Estimates, from a fitted model

ML-estimated E_g [eV]:
Mo6AlO8: 1.05
Zn0.93Cd0.07Te: 2.21
CdKSb: 0.33
Se0.82Te0.18: 1.47
AlAuO4Pb: 2.27
Y0.2GeBi3Sb0.8Te7: 0.26
NaCsO (space group P4/nmm, no. 129): 2.91
Na1.225K0.025Bi7.25Pb3.5Se15: 0.48
HN2Nb: 2.17
V3Tl2SrO9: 2.53
Bi3.98Sb0.02Te3S3I0.011 (space group R-3m, no. 166): 0.32
ScCu0.1Mn0.9Ca0.01O2 (space group R-3m, no. 166): 3.10
TlTaS0.75O2.25: 1.77
GdSe66: 1.77
PbSn3K4I12: 1.51
Mn0.9Cd0.1H4Cl2O2 (space group C2/m): 5.21
NiTlBrF2: 3.12
Kr0.9Te0.1 (space group Fm-3m, no. 225): 6.47
CuTmTiSe3: 0.62
Ce5P2S9Cl3: 2.42
GeIr2O5: 1.94
Pb2Sr2NaF13: 4.97
Sn5Li3IF12: 3.97
Zn3Sn2Na2S8: 2.76